Estimated by a model fitted to DFT

1. Fm-3m Co2MnGe(100) on P4/mmm TiAlN2(001) [rock salt (100)]: surrogate r²SCAN+rVV10 interface separation energy 4.77 J/m²
2. hexagonal Ti5Si3(10-11) deposited on tetragonal Ba4As2O(110): surrogate r²SCAN+rVV10 (remark: this method failed a lab check: work of separation) interface separation energy 1.59 J/m²
3. orthorhombic CoB(210) deposited on tetragonal SrMoO4(001): surrogate r²SCAN+rVV10 (remark: this method failed a lab check: work of separation) interface separation energy 0.75 J/m²
4. tetragonal Zr2Ni(110) deposited on cubic Pd13Te3(111): surrogate r²SCAN+rVV10 interface separation energy 4.46 J/m²